Estimated by a model fitted to DFT

We ran surrogate r²SCAN+rVV10 on Na(110) on a MgAl₂O₄(110) substrate (remark: this method failed a lab check: work of separation) and found that its W_sep is 0.98 J/m2.